GaAs₁₋ₓSbₓ (x = 0.1875)/In₀.₈₇₅Al₀.₁₂₅As₀.₀₆₂₅P₀.₉₃₇₅ heterostructure, pseudomorphic on GaAs(001) by ML-HSE06+SOC => estimated E_g(GaAs₀.₈₁₂₅Sb₀.₁₈₇₅) 1.00 eV